Values estimated by a neural network for possibly hypothetical materials (not first-principles results):

Compound & Space group & System & Functional & Remark & Result \\
\hline
Sr$_{2}$PuO$_{5}$ & C2/c & neutral point defect V$_{\mathrm{O}}$, O-rich & ML-r²SCAN+U & - & energy of formation 3.0 eV \\
amorphous (Ta$_{2}$O$_{5}$)$_{0.798}$(GeO$_{2}$)$_{0.165}$(Bi$_{2}$O$_{3}$)$_{0.037}$ & - & - & ML-r2SCAN & a learned potential made the glass & static relative permittivity 18 \\
Li$_{4}$Pa$_{4}$Te$_{9}$S$_{3}$ & P1 & - & ML-r2SCAN & - & clamped-ion dielectric permittivity ε(∞) 11 \\
Li$_{2}$MgTiO$_{4}$ & I-4m2 & - & ML-HSE06 & - & predicted electronic band gap 3.6 eV \\
aluminum phosphide (100) (F-43m) on scandium oxide (110) (Ia-3) & - & - & ML-r²SCAN+rVV10 with HSE06 band edges & - & VBM of AlP relative to Sc$_{2}$O$_{3}$ 2.9 eV \\
Sc$_{4}$AlGaCoOs$_{3}$ & P4/mmm & neutral point defect V$_{\mathrm{Ga}}$, Ga-rich & ML-r2SCAN & - & energy of formation 2.6 eV \\
a-HfO$_{2}$ with a Hf$_{3}$Os overlayer & - & - & ML-r2SCAN & a learned potential made the glass; this method failed a lab check & EWF 3.5 eV \\
MgGaGeN$_{3}$ & Cc & - & ML-r2SCAN & without LO-TO splitting & highest Γ-point phonon frequency 760 1/cm \\